| Formula | Space group | Case | Method | Remark | Result |
|---|---|---|---|---|---|
| Sr2TeO3 | C2/c, no. 15 | - | ML-r2SCAN | - | shear modulus 24.3 GPa |
| ScHPtC2S7 | P-1, no. 2 | (01-1) surface, from the bulk band edges | ML-HSE06 | - | ionization potential 6.57 eV |
| In(101) on Bi2O3(010) (bismite structure) | - | - | ML-r2SCAN+rVV10 | this method failed a lab check | work of separation 0.50 J/m² |
| Mn | P4132 | dilute Zr solute | ML-r2SCAN | - | heat of solution from its element 0.18 eV |
| Sr(111) on B-ended ZrB2(0001) (aluminium diboride structure) | - | - | ML-r2SCAN+rVV10 | this method failed a lab check | work of separation 3.47 J/m² |
| Bi2P4O13 | C2/c, no. 15 | N_O defect | ML-HSE06 | further charges may be stable | transition level above valence band (+1/0) 0.68 eV |
| aluminum gallium oxide glass (Al0.61Ga0.39O1.5) | - | - | an ML model of a learned potential | - | density 3.51 g/cm³ |
| Ca3Mg2Al10C10 | C2 | at 300 K | ML-r2SCAN | - | isotopically pure lattice thermal conductivity 10.7 W/(m K) |
| RbTmO2(10-14) on BeAl2O4(010) | - | - | ML-r2SCAN+rVV10 with HSE06 band edges | 4f levels left out | valence offset (film less substrate) 1.17 eV |
| GaAsP (18.75% P)/Al0.5625Ga0.4375As0.5625P0.4375 heterostructure on a (001) Al0.375Ga0.625As substrate | - | - | ML-HSE06 with spin–orbit coupling | this method failed a lab check | hole barrier from the first layer into the second 0.41 eV |
| CoSi2(111) on Sb2Te2Se(0001) | - | - | ML-r2SCAN+rVV10 with HSE06 band edges | this method failed a lab check | electron barrier -0.05 eV |
| Ti2SiO6 | P1, no. 1 | (3-11) surface, from the bulk band edges | ML-r2SCAN | - | ionization potential 8.17 eV |